Predictions of a model fitted to DFT for materials that may not exist (not simulated directly):

At the ML-r2SCAN+rVV10 with HSE06 band edges level, a F-for-Se substitution in Cd4SeTe3 [R3m, #160] (remark: further charges may be stable) shows an acceptor ionization energy (0/−) of 1.10 eV.
According to ML-HSE, a Fe-for-O substitution in HfO6PbZr [P-31m, #162] (remark: further charges may be stable) has an acceptor ionization energy (0/−) of 2.81 eV.
At the ML-r2SCAN+rVV10 with HSE06 band edges level, a Rh-for-Te substitution in AgCdCuSiTe4 [I-4, #82] (remark: further charges may be stable) shows an acceptor ionization energy (0/−) of 0.49 eV.
At the ML-r2SCAN with HSE06 band edges level, a Cr-for-Pd substitution in Ag2O3Pd [C2/m, #12] (remark: further charges may be stable) shows an acceptor ionization energy (0/−) of 0.94 eV.
According to ML-r2SCAN with HSE06 band edges, a Cl-for-S substitution in Mg2SSe2Zn [Cmc21, #36] (remark: further charges may be stable) has an acceptor ionization energy (0/−) of 3.40 eV.
According to ML-r2SCAN with HSE06 band edges, C on P's site in LaSi2P6 [Cmc21] (remark: further charges may be stable) has an acceptor ionization energy (0/−) of 0.37 eV.
According to ML-HSE, F on Se's site in Mg2As2Se6 [R-3] (remark: further charges may be stable) has an acceptor ionization energy (0/−) of 0.77 eV.
At the ML-r2SCAN with HSE06 band edges level, a Nb-for-Mo substitution in ClErMoO4 [C2/m, #12] (remark: further charges may be stable; 4f levels left out) shows an acceptor ionization energy (0/−) of 1.03 eV.
According to ML-r2SCAN with HSE06 band edges, a N vacancy defect in N4Sm2W [Fddd, #70] (remark: further charges may be stable; 4f levels left out) has an acceptor ionization energy (0/−) of 2.66 eV.
At the ML-r2SCAN with HSE06 band edges level, interstitial O in C2CaO6Sr [P21/m, #11] (remark: further charges may be stable) shows an acceptor ionization energy (0/−) of 2.24 eV.
At the ML-HSE level, a Cr-for-Nb substitution in wolframite InNbO4 (remark: further charges may be stable) shows an acceptor ionization energy (0/−) of 1.98 eV.
At the ML-r2SCAN with HSE06 band edges level, Ni on Sc's site in Y3ScO6 [Ia-3] (remark: further charges may be stable) shows an acceptor ionization energy (0/−) of 1.75 eV.